{"compound": "amorphous Si52Al25Ti23 oxide", "method": "ML-r2SCAN+rVV10", "remark": "a learned potential made the glass", "mass per unit volume [g cm⁻³]": 2.67}